Approximate values from a learned model.

Calculations on the rhombohedral MoS₂(0001)/cubic ScNiBi(110) interface with ML-r²SCAN+rVV10 with HSE06 band edges yield a valence band offset (MoS₂ relative to ScNiBi) of -0.98 eV.

Calculations on the tetragonal MgF₂(110)/hexagonal K₃P(0001) interface with ML-r²SCAN+rVV10 with HSE06 band edges yield a valence band offset (MgF₂ relative to K₃P) of -7.25 eV.

With ML-r²SCAN+rVV10 with HSE06 band edges, we obtain for the cubic TmN(100)/cubic BaSnO₃(110) interface (remark: 4f levels left out) a valence band offset (TmN relative to BaSnO₃) of 2.74 eV.

Calculations on the tetragonal NaMgAs(001)/cubic Ge(100) interface with ML-r²SCAN+rVV10 with HSE06 band edges yield a valence band offset (NaMgAs relative to Ge) of -1.05 eV.

Calculations on P63/mmc WSe2(0001) on P-4m2 AlInP2(100) [zincblende (110)], fit 3 with ML-r²SCAN+rVV10 with HSE06 band edges yield a valence band offset (WSe₂ relative to AlInP₂) of 0.61 eV.

With ML-r²SCAN+rVV10 with HSE06 band edges, we obtain for the trigonal BaMg₂Sb₂(0001)/cubic CsHgF₃(100) interface a valence band offset (BaMg₂Sb₂ relative to CsHgF₃) of 2.09 eV.

With ML-r²SCAN+rVV10 with HSE06 band edges, we obtain for the cubic MgAl₂O₄(110)/tetragonal ZrSiO₄(110) interface a valence band offset (MgAl₂O₄ relative to ZrSiO₄) of 0.52 eV.

Calculations on the cubic GeTe(111)/rhombohedral TlErS₂(0001) interface with ML-r²SCAN+rVV10 with HSE06 band edges (remark: 4f levels left out) yield a valence band offset (GeTe relative to TlErS₂) of 0.33 eV.

Calculations on the cubic Cs₂SnCl₆(111)/SiO₂(110) (I-42d) interface with ML-r²SCAN+rVV10 with HSE06 band edges yield a valence band offset (Cs₂SnCl₆ relative to SiO₂) of 1.62 eV.

With ML-r²SCAN+rVV10 with HSE06 band edges, we obtain for the orthorhombic PdP₂O₆(010)/cubic InP(110) interface a valence band offset (PdP₂O₆ relative to InP) of -1.78 eV.

Calculations on the orthorhombic GeS(100)/trigonal ZrSe₂(0001) interface with ML-r²SCAN+rVV10 with HSE06 band edges yield a valence band offset (GeS relative to ZrSe₂) of 0.38 eV.

With ML-r²SCAN+rVV10 with HSE06 band edges, we obtain for the rhombohedral Th₃N₄(0001)/SiO₂(101) (P4₁2₁2) interface a valence band offset (Th₃N₄ relative to SiO₂) of 3.73 eV.

With ML-r²SCAN+rVV10 with HSE06 band edges, we obtain for the tetragonal AuBr(001)/cubic KI(100) interface, lattice match 2 a valence band offset (AuBr relative to KI) of 0.27 eV.

With ML-r²SCAN+rVV10 with HSE06 band edges, we obtain for C2/c BiVO4(010) on Fd-3m Si(110) a valence band offset (BiVO₄ relative to Si) of -2.28 eV.

With ML-r²SCAN+rVV10 with HSE06 band edges, we obtain for Aem2 Bi2TeO5(100) on Fm-3m SrSe(100) a valence band offset (Bi₂TeO₅ relative to SrSe) of -1.36 eV.

With ML-r²SCAN+rVV10 with HSE06 band edges, we obtain for the cubic BeSe(110)/cubic UN₂(110) interface a valence band offset (BeSe relative to UN₂) of 0.46 eV.